Estimates, from a fitted model

For each compound: ML-estimated band gap [electronvolts]; ML-estimated formation enthalpy [eV/at.]; ML-estimated Debye temperature [K]; ML-estimated thermal conductivity [W/(cm K)]
K$_5$PPb$_2$I$_2$O$_{14}$ is 3.04 -1.50 255 0.008
Cu3PSe4I is 1.89 -0.24 215 0.013
C$_3$H$_6$P$_4$O$_3$ is 3.53 -0.40 257 0.031
NdP$_2$BiO$_8$ is 4.42 -2.67 389 0.018
Rb$_2$NaYBr$_6$ is 5.26 -2.12 153 0.0064
Ga$_{1.9}$Ir$_{0.1}$GePbSe$_6$ is 1.89 -0.56 188 0.0067
SrGaAlSe4 is 3.23 -1.36 234 0.012
Rb4Li2EuY2F15 is 4.54 -3.70 281 0.015
Bi$_2$Si$_{0.3}$Ge$_{0.7}$O$_5$ is 3.47 -1.69 299 0.013
Cd0.9672Bi0.0083Sb0.0333Se0.9912 is 1.76 -0.67 180 0.033
Ge$_{0.62}$Si$_{0.38}$O$_2$ is 6.20 -2.40 444 0.09
GaSeBr is 3.00 -0.92 172 0.020
Ba$_3$CoB$_3$O$_9$ is 3.08 -2.85 373 0.025
Zn1.002Te0.873Se0.097Sb0.028 is 2.05 -0.61 230 0.046
Nd$_6$Ag$_2$Pt$_7$O$_{23}$ is 1.67 -1.89 354 0.027
K$_{0.8}$Rb$_{0.2}$SbSe$_2$ is 1.55 -0.72 154 0.0075